Surrogate-model predictions

| formula | method | remark | work of separation [J/m²] |
|---|---|---|---|
| film of tetragonal MoO2(100) on tetragonal GeO2(100) | ML-predicted r2SCAN+rVV10 | this method failed a lab check: work of separation | 0.38 |
| film of hexagonal Nb2AlC(0001) on tetragonal ZnGeP2(101) | ML-predicted r2SCAN+rVV10 | this method failed a lab check: work of separation | 3.25 |
| film of ZrSi2-type HfGe2(001) on orthorhombic CaTi2O4(001) | ML-predicted r2SCAN+rVV10 | - | 1.31 |
| film of orthorhombic RuB2(001) on tetragonal KInTe2(211) | ML-predicted r2SCAN+rVV10 | this method failed a lab check: work of separation | 1.68 |
| film of orthorhombic Co2Si(101) on tetragonal SrO2(001) | ML-predicted r2SCAN+rVV10 | this method failed a lab check: work of separation | 3.02 |
| film of cubic NiMnSb(111) on orthorhombic V2MoO8(010) | ML-predicted r2SCAN+rVV10 | this method failed a lab check: work of separation | 3.17 |
| R-3c Ti2O3(01-12) on P42/mnm TaO2(101) | ML-predicted r2SCAN+rVV10 | - | 2.89 |
| film of orthorhombic FeB(210) on tetragonal PaAs2(001) | ML-predicted r2SCAN+rVV10 | - | 2.12 |
| film of hexagonal Nb3Se4(10-10) on cubic ScPd3(110) | ML-predicted r2SCAN+rVV10 | - | 1.91 |
| R-3m Y2C(10-14) on Pnma HfSi(110) | ML-predicted r2SCAN+rVV10 | - | 2.08 |
| Cu(111) coating on Sn-terminated CaSnO3(010) | ML-predicted r2SCAN+rVV10 | this method failed a lab check: a work of adhesion's change between two substrates | 1.6 |
| Pnma SrNbO3(010) on Pnnm RuP2(101) | ML-predicted r2SCAN+rVV10 | this method failed a lab check: work of separation | 2.18 |
| film of tetragonal Hf3Ge2(110) on tetragonal Ta5Si3(110) | ML-predicted r2SCAN+rVV10 | - | 4.44 |
| film of L10 MnPt(001) on cubic C(111) | ML-predicted r2SCAN+rVV10 | this method failed a lab check: work of separation | 4.83 |
| film of cubic AlAs(110) on cubic CrN(100) | ML-predicted r2SCAN+rVV10 | - | 1.03 |
| Pnma Pt3Ge2(100) on C2/c Nb2O5(111) | ML-predicted r2SCAN+rVV10 | this method failed a lab check: work of separation | 1.02 |
| film of pyrochlore Bi2Ru2O7(100) on tetragonal XeIF7(001) | ML-predicted r2SCAN+rVV10 | this method failed a lab check: work of separation | 0.65 |
| film of fcc Ac(110) on cubic ZrB12(100) | ML-predicted r2SCAN+rVV10 | - | 2.65 |
| film of cubic ZnSe(100) on rock-salt KI(100) | ML-predicted r2SCAN+rVV10 | - | 0.3 |
| C2/m Pt3Si(110) on Pnma GeSe(100) | ML-predicted r2SCAN+rVV10 | this method failed a lab check: work of separation | 1.34 |
| film of bcc Nb(100) on hexagonal Ru(10-11) | ML-predicted r2SCAN+rVV10 | - | 5.2 |
| film of cubic Ir(100) on cubic HfRu(100) | ML-predicted r2SCAN+rVV10 | - | 6.4 |
| film of orthorhombic TlF(100) on tetragonal Bi2O2Se(112) | ML-predicted r2SCAN+rVV10 | - | 0.34 |
| film of cubic RuAl(110) on tetragonal Mo5Si3(110) | ML-predicted r2SCAN+rVV10 | - | 4.51 |